Ca2ZnPd3 (space group Fmmm, orthorhombic) was studied in ML-r2SCAN, where its CIELAB lightness equals 76.3.
Ni6Rh (space group C2/m, monoclinic) was studied in ML-r2SCAN, where its E_coh per atom equals 4.76 eV per atom.
Ta7V2In3C5 (space group C2/m) was studied in ML-r2SCAN, where its theoretical density equals 12.1 g/cm3.
BaZn2MoN4 (space group Pmn21) was studied in ML-r2SCAN, where its bulk modulus of elasticity equals 114 GPa.
Within ML-r2SCAN, Pd2PtSn2 (space group Cmc21) is found to have a predicted band gap with SOC of 0.00 eV.
ZrMg5Si (space group P4/mmm) was studied in ML-r2SCAN, where its C66 equals 44.9 GPa.
Within ML-r2SCAN, CaMgSbF (space group P4/nmm, tetragonal) is found to have a predicted change in band gap per unit volumetric strain of -0.05 eV.
Within ML-r2SCAN+rVV10 shifted to the HSE06 gap, SrY2Te4 (space group Cmcm, orthorhombic) is found to have a predicted absorption edge offset above Eg of 0.804 eV.